{"compound": "RuVO5", "space_group": "P4/n", "method": "ML-r2SCAN + SOC", "VB spin splitting [meV]": 0.00}
{"compound": "C₄H₁₂N₂O₈Se₂Zn₂", "space_group": "P1̄, No. 2", "method": "ML-r2SCAN + SOC", "VB spin splitting [meV]": 0.00}
{"compound": "B2 F3 Ga1 O12 P3 Rb3", "space_group": "P1̄, No. 2", "method": "ML-r2SCAN + SOC", "VB spin splitting [meV]": 0.00}
{"compound": "Cl2 K4 O1", "space_group": "I4/mmm, No. 139", "method": "ML-r2SCAN + SOC", "VB spin splitting [meV]": 0.00}